Estimated by a model fitted to DFT

{"compound": "polar orthorhombic hafnia", "space_group": "Pca2_1", "system": "pair made of a vanadium interstitial defect and a Sr-on-Hf substitution", "method": "ML-estimated HSE", "binding energy of the complex (Sr_{Hf}^{2-} + vanadium_{i}^{-} -> (Sr_{Hf}–vanadium_{i})^{3-}, > 0 is attractive) [eV]": 0.19}